Surrogate-model predictions

{"formula": "Fddd TiSi2(111) on a P63/mmc Er(10-10) substrate", "xc": "ML-r2SCAN+rVV10", "ideal work of separation [J/m²]": 3.1}
{"formula": "Fm-3m Au(111) on Pm-3m Po(100)", "xc": "ML-r2SCAN+rVV10", "ideal work of separation [J/m²]": 1.1}